Dy$_3$Pt$_6$Ga$_2$ in Im$\bar{3}$m, cubic | ML-r2SCAN+rVV10 | rigidity modulus: 65 GPa
Ti$_3$Ir contact on InAlP$_2$(001) | ML-r2SCAN with HSE06 band edges (remark: this method failed a lab check) | electron injection barrier: 0.99 eV
WN(10$\bar{1}$0) on Zn$_2$SnO$_4$(101) [spinel (111)] | ML-r2SCAN+rVV10 with HSE06 band edges (remark: this method failed a lab check) | electron injection barrier: 0.44 eV
Bi$_2$Cu$_5$Ga$_4$O$_{14}$ in P$\bar{1}$, triclinic | ML-r²SCAN | effective mass of a hole (m*$_h$): 8.2 m₀